Surrogate-model predictions

{"compound": "monoclinic HfO2", "space_group": "P21/c", "system": "C at an O site paired with Li in place of one Hf atom", "method": "ML-predicted HSE06", "binding energy of the -1 complex [eV]": 2.97}
{"compound": "monoclinic ZrO2", "system": "La_Zr-Zn_Zr pair", "method": "ML-HSE06", "binding energy of the neutral pair [eV]": 1.44}